Surrogate-model predictions.

| Crystal | Space group | Case | Method | Remark | Result |
|---|---|---|---|---|---|
| La₂NiIO₆ | No. 148 | - | ML-r2SCAN+U | - | hole effective mass 1.68 m0 |
| β-NaFeO2-type lithium thioindate | - | - | ML-r²SCAN | - | total (electronic + ionic) dielectric constant 7.5 |
| NdAgAs2 | Pnma | (021) surface | ML-r²SCAN | - | workfunction 4.17 eV |
| β-Al₀.₇₅In₀.₅Ga₀.₇₅O₃/β-Ga₂O₃ interface, pseudomorphic on β-In₀.₂₅Ga₁.₇₅O₃(001) | - | - | an ML model of a dielectric-dependent hybrid+SOC | this method failed a lab check | ΔEv (β-Al₀.₇₅In₀.₅Ga₀.₇₅O₃ relative to β-Ga₂O₃) 0.01 eV |